ML estimates:

When hexagonal Na$_{6}$CaSe$_{4}$ (P6$_{3}$mc, No. 186) (T/K = 300) is calculated with ML-r²SCAN+rVV10, the anharmonic phonon linewidth as a percentage of phonon frequency (weighted by heat capacity) is 3.5.
When triclinic HfZrO$_{4}$(001) [baddeleyite (001)] covered by bct In(110) is calculated with ML-r²SCAN+rVV10, the closest atomic contact across the interface is 2.3 Å.
When tetragonal Sr$_{3}$Ir$_{2}$ (P4/mbm, No. 127) is calculated with ML-r2SCAN, the elastic constant C$_{13}$ is 33 GPa.
We ran ML-r²SCAN, against HSE06's band edges on Bi on S's site in LiZn3InS5 (P1) and found that its deepest defect level measured from the nearest band edge is 1.5 eV.
When orthorhombic CaIn$_{6}$HgPt$_{2}$ (Cmmm, No. 65) is calculated with ML-r2SCAN, the lowest Drude plasma frequency is 4.3 eV.
When tetragonal EuCdSbF (P4/nmm, No. 129) (T/K = 300) is calculated with ML-r2SCAN, the percentage contribution of tunneling to thermal conductivity is 6.
When NaLuGeO4 (Pnma) is calculated with ML-r2SCAN, the c-axis hole mass m$_{h}$,c is 6 mₑ.
We ran ML-r²SCAN+rVV10 shifted to the HSE06 gap on triclinic NbPCl$_{10}$ (P$\bar{1}$, No. 2) and found that its refractive index at a wavelength of 589 nm is 2.0.
When triclinic Pr$_{2}$(SO$_{4}$)$_{3}$ (P$\bar{1}$, No. 2) is calculated with ML-r²SCAN shifted to the HSE06 gap with spin–orbit coupling, the RI (long-wavelength limit) is 1.6.
When trigonal BaMnCr$_{2}$O$_{8}$ (P$\bar{3}$m1, No. 164) is calculated with ML-r²SCAN+U, the universal anisotropy index A^U is 0.8.
We ran ML-r2SCAN on Ir2In3 (P-3m1) and found that its unscreened plasma energy of the conduction electrons is 5.3 eV.
When monoclinic Cr$_{2}$SnGeO$_{8}$ (C2/m, No. 12) is calculated with ML-r²SCAN+U, the average phonon frequency is 415 cm⁻¹.
We ran ML-r²SCAN+rVV10 on BiCrIrO6 (P321) and found that its FM stabilisation energy against the most favourable competing order is -41 meV per magnetic atom.
When orthorhombic LiSrVO$_{4}$ (Cmcm, No. 63) is calculated with ML-r2SCAN, the hole polaron coupling constant (Froehlich alpha) is 6.
When monoclinic SrPb(CN$_{2}$)Br$_{2}$ (Cm, No. 8) is calculated with ML-r²SCAN shifted to the HSE06 gap, the absorption threshold for vertical transitions at α = 1 μm⁻¹ is 4.3 eV.
We ran ML-r2SCAN on orthorhombic Rh$_{5}$CuMg$_{2}$ (Pbam, No. 55) and found that its reflectance at a wavelength of 450 nm is 64 %.
We ran ML-r²SCAN+rVV10 on CuNiP2S6 (C2) and found that its elastic constant C$_{44}$ is 9 GPa.
We ran ML-r²SCAN+rVV10 on rhombohedral NaTlB$_{2}$Br$_{8}$ (R$\bar{3}$, No. 148) and found that its ΔE(VB1–VB2) is 0.00 eV.
When VBi2O4Te (P4/mmm) is calculated with ML-r2SCAN, the absorptive part of the interband relative permittivity at 0.5 eV is 3.2.
When orthorhombic Ti$_{5}$NbPt$_{6}$ (Immm, No. 71) is calculated with ML-r2SCAN, the Q$_{LSP}$ (−ε′/ε″) at 633 nm is 0.2.
We ran ML-r2SCAN on orthorhombic PtMg$_{2}$Pd$_{3}$ (Cmmm, No. 65) and found that its volume per atom is 15 Å³/atom.
We ran ML-r²SCAN+rVV10 on C8H10F2FeN4O2 (P21) and found that its θ$_{D}$ (from mean phonon frequency) is 2023 K.
We ran ML-r²SCAN+rVV10 on hexagonal BN(0001) covered by orthorhombic SrCO$_{3}$(101) and found that its closest atomic contact across the interface is 2.7 Å.
We ran ML-r2SCAN on La3Sc3IrPd2 (P-62m) and found that its Fermi-surface rms average of v$_{F}$ is 2.4 ×10⁵ m/s.
When ScNbAl2Si2Rh2 (Pmm2) is calculated with ML-r2SCAN, the Fermi-level density of states is 0.33 per eV per atom.
When HgS/GaAs0.0625P0.3125Sb0.625 on InP(110) is calculated with ML-HSE06 with spin–orbit coupling, the predicted bandgap of GaAs$_{0.0625}$P$_{0.3125}$Sb$_{0.625}$ is 0.8 eV.
When orthorhombic CaRhAl$_{3}$ (Pmmm, No. 47) is calculated with ML-r2SCAN, the B/G ratio is 1.7.
When the triclinic CaGeO$_{3}$(001) surface (P$\bar{1}$, No. 2) is calculated with ML-r2SCAN, the predicted E$_{g}$(surface) is 4.0 eV.
We ran ML-r2SCAN on monoclinic K$_{4}$Ni$_{9}$B$_{5}$O$_{23}$ (P2$_{1}$, No. 4) and found that its FM stabilisation energy against the most favourable competing order is -2 meV per magnetic atom.
When hexagonal MoPdB$_{4}$ (P$\bar{6}$m2, No. 187) is calculated with ML-r2SCAN, the ε$_{2}$ at 633 nm is 14.
When tetragonal MgZr$_{2}$Cu (P4mm, No. 99) is calculated with ML-r2SCAN, the electronic density of states at the Fermi level N(E$_{F}$) is 0.50 per eV per atom.
When monoclinic SrNi$_{2}$Cu$_{4}$ (Cm, No. 8) is calculated with ML-r2SCAN, the absorptive part of the interband relative permittivity at 5 eV is 4.8.